Rough figures, taken from calculations and perturbed at random

wurtzite GaN (P63mc), Ca on Ga's site next to In on Ga's site
functional: approximate HSE06 hybrid DFT
transition level below conduction band (0/-1): 3.37 eV